# A fitted model's guesses for known or invented materials

Task: estimate the ML-r2SCAN with HSE06 band edges result for S on the O site in tetragonal Zn₁₆Se₃S₁₂O (space group I4mm) (growth conditions giving the lowest defect formation energy) (remark: further charges may be stable).
Answer: defect formation energy E^f for a mid-gap Fermi level 0.03 eV

Q: What does ML-r2SCAN with HSE06 band edges give for Ge on the Se site in monoclinic NaGeSe₂ (space group Cc) (growth conditions giving the lowest defect formation energy) (remark: further charges may be stable)?
A: The defect formation energy E^f for a mid-gap Fermi level is 1.52 eV.

Task: estimate the ML-r2SCAN with HSE06 band edges result for Hf on Ta's site in InTaO4 (space group I41/a) (in the growth that favours it most) (remark: further charges may be stable).
Answer: defect formation energy E^f for a mid-gap Fermi level 0.11 eV

Task: estimate the ML-r2SCAN with HSE06 band edges result for the O vacancy in cubic La₃GdO₆ (space group Ia3̄) (growth conditions giving the lowest defect formation energy) (remark: further charges may be stable).
Answer: defect formation energy E^f for a mid-gap Fermi level -1.69 eV